# Neural-network predictions for known or invented materials (not first-principles results)

Q: What does ML-DFT-r2SCAN give for Ag<sub>3</sub>RuO<sub>4</sub> in C2/m?
A: The hole mass is 1.96 m₀.

Task: estimate the ML-r2SCAN with HSE06 band edges result for a VB<sub>2</sub> contact on GaP(001) (remark: this method failed a lab check).
Answer: φ<sub>Bn</sub> 1.13 eV

Task: estimate the ML-DFT-r2SCAN result for AuAlTeS in Cc.
Answer: ion-clamped dielectric constant 7.24

Task: estimate the ML-DFT-HSE06 result for a Cl-for-S substitution in ordered CdSe<sub>0.75</sub>S<sub>0.25</sub> in Pmn2<sub>1</sub> (remark: further charges may be stable).
Answer: (-/0) thermodynamic transition level above the valence band edge 2.05 eV

Q: What does ML-r2SCAN+rVV10 with HSE06 band edges give for Ir(001)/Sr<sub>2</sub>TiO<sub>4</sub>(001) (K2NiF4 type)?
A: The φ<sub>Bn</sub> is 0.70 eV.

Task: estimate the ML-DFT-r2SCAN result for non-crystalline Sr<sub>0.25</sub>Si<sub>0.17</sub>Se<sub>0.58</sub> (remark: a learned potential made the glass).
Answer: static relative permittivity 11.2

Q: What does ML-DFT-r2SCAN give for BiYO<sub>2</sub> in P6<sub>3</sub>/mmc?
A: The G is 39.1 GPa.

Q: What does an ML model of a learned potential give for non-crystalline Ga–Se (30 at.% Ga and 70 at.% Se)?
A: The ρ<sub>mass</sub> is 4.46 g cm⁻³.

Q: What does ML-DFT-r2SCAN give for La<sub>5</sub>AgZn<sub>2</sub> in Ibam?
A: The G is 12.9 GPa.

Q: What does ML-DFT-r2SCAN give for the (1 3 0) surface of CsLu<sub>2</sub>CuSe<sub>4</sub> in Cmcm?
A: The VBM depth below vacuum is 4.26 eV.

Q: What does ML-DFT-r2SCAN give for a TaRh<sub>3</sub> contact on AlGaSb<sub>2</sub>(110)?
A: The interface energy is 0.41 J/m2.

Task: estimate the ML-DFT-r2SCAN result for crystalline HfTaN2 on amorphous SiO2 (remark: a learned potential made the glass).
Answer: work of separation W<sub>sep</sub> without relaxation 0.62 J/m2